| Formula | Symmetry | Case | Method | Remark | Result |
|---|---|---|---|---|---|
| BiAs<sub>3</sub>O<sub>6</sub> | P-3 | - | ML-r2SCAN | without LO-TO splitting | maximum zone-center phonon frequency (no LO-TO splitting) 799 1/cm |
| Cr<sub>6</sub>S<sub>2</sub>I<sub>3</sub>Br<sub>3</sub>O<sub>4</sub> | P1 | - | ML-r2SCAN+rVV10 | - | m<sub>e</sub>* 2.26 mₑ |
| HfNF | R-3m | (0001) surface | ML-r2SCAN | - | IP 5.94 eV |
| Sr<sub>2</sub>SiSe<sub>4</sub> | Ama2 | - | ML-r2SCAN+rVV10 | - | bulk modulus K 35.8 GPa |